Estimates for ideal, clean interfaces

When the antifluorite Na$_2$Te(110)/bixbyite Dy$_2$O$_3$(110) interface is calculated with ML-estimated r²SCAN+rVV10, the interfacial work of separation is 0.7 J m⁻².